Surrogate-model predictions

estimated r2SCAN+rVV10 run on trigonal GST (0001)/rhombohedral antimony telluride (0001) interface finished: work of separation = 0.33 J/m²
estimated r2SCAN+rVV10 run on cubic Nb3Pt (110)/cubic antiperovskite Sr3BiN (110) interface (remark: this method failed a lab check: work of separation) finished: work of separation = 2.8 J/m²
estimated r2SCAN+rVV10 run on F-43m ZnSe(110) on R-3c AlF3(10-14) finished: work of separation = 0.53 J/m²
estimated r2SCAN+rVV10 run on tetragonal iron platinum (100)/orthorhombic antiperovskite Ca3AsN (100) interface (remark: this method failed a lab check: work of separation) finished: work of separation = 2.27 J/m²
estimated r2SCAN+rVV10 run on monoclinic Nb2Se (001)/face-centered cubic lead (111) interface finished: work of separation = 0.8 J/m²
estimated r2SCAN+rVV10 run on hexagonal tantalum diboride (10-12)/cubic cadmium sulfide (110) interface (remark: this method failed a lab check: work of separation) finished: work of separation = 1.87 J/m²
estimated r2SCAN+rVV10 run on hexagonal Pm (0001)/hexagonal potassium phosphide (10-10) interface (remark: this method failed a lab check: work of separation) finished: work of separation = 0.66 J/m²
estimated r2SCAN+rVV10 run on aluminum (111) bonded to N-terminated ditantalum nitride (11−21) (ε-Fe2N structure) (remark: this method has passed no lab check, and failed one on pairs that react) finished: work of separation = 1.9 J/m²
estimated r2SCAN+rVV10 run on silica (100) (P41212)/rhombohedral barium hexafluorostannate (01-12) interface finished: work of separation = 1.83 J/m²
estimated r2SCAN+rVV10 run on P63/mcm Sc5Ge3(10-10) on P42/mnm SnO2(100) (remark: this method failed a lab check: work of separation) finished: work of separation = 5.12 J/m²
estimated r2SCAN+rVV10 run on cubic gallium phosphide (110)/tetragonal CZTSe (001) interface finished: work of separation = 0.77 J/m²
estimated r2SCAN+rVV10 run on cubic perovskite rubidium calcium fluoride (110)/cubic lead telluride (100) interface finished: work of separation = 0.39 J/m²
estimated r2SCAN+rVV10 run on face-centered cubic actinium (100)/layered hexagonal MgMoN2 (10-12) interface (remark: this method failed a lab check: work of separation) finished: work of separation = 2.34 J/m²
estimated r2SCAN+rVV10 run on cubic tantalum carbide (100)/cubic antiperovskite Ca3PN (100) interface (remark: this method failed a lab check: work of separation) finished: work of separation = 1.41 J/m²
estimated r2SCAN+rVV10 run on face-centered cubic platinum (111)/rhombohedral RbLuO2 (0001) interface (remark: this method failed a lab check: work of separation) finished: work of separation = 0.72 J/m²
estimated r2SCAN+rVV10 run on B32 LiGa (110)/tetragonal Ti5Te4 (100) interface finished: work of separation = 0.72 J/m²
estimated r2SCAN+rVV10 run on P6/mmm ScB2(10-11) on Pm-3m SrHg(100) finished: work of separation = 1.68 J/m²
estimated r2SCAN+rVV10 run on tetragonal Ti5Si4 (100)/orthorhombic barium zinc oxysulfide (110) interface (remark: this method failed a lab check: work of separation) finished: work of separation = 2.71 J/m²
estimated r2SCAN+rVV10 run on body-centered cubic sodium (110)/rhombohedral antimony (0001) interface finished: work of separation = 0.69 J/m²
estimated r2SCAN+rVV10 run on hexagonal close-packed osmium (10-11)/orthorhombic dimolybdenum carbide (010) interface finished: work of separation = 5.46 J/m²
estimated r2SCAN+rVV10 run on cubic yttrium dihydride (110)/rhombohedral calcium cyanamide (01-12) interface (remark: this method failed a lab check: work of separation) finished: work of separation = 1.43 J/m²
estimated r2SCAN+rVV10 run on lead (111) bonded to indium oxide (0001) (corundum structure) (remark: this method failed a lab check: a work of adhesion's change between two substrates) finished: work of separation = 0.96 J/m²
estimated r2SCAN+rVV10 run on tetragonal Nb4N5 (100)/rhombohedral thallium bismuth sulfide (0001) interface (remark: this method failed a lab check: work of separation) finished: work of separation = 1.08 J/m²
estimated r2SCAN+rVV10 run on hexagonal barium nickelate (10-10)/orthorhombic calcium titanate (001) interface finished: work of separation = 0.7 J/m²